Machine-learning estimates, not calculations

[ML-predicted r2SCAN+rVV10] P6/mmm MgB2(10-10)/R-3 Mo3Te4(10-11): work of separation = 1.13 J/m²